Surrogate-model predictions

3C-SiC, V_C-mediated Sn_C diffusion, charge state 0; surrogate r2SCAN; migration barrier: 6.29 eV
θ-Al2O3, Mn_i diffusion, charge state +3; ML-estimated r2SCAN; migration barrier: 0.9 eV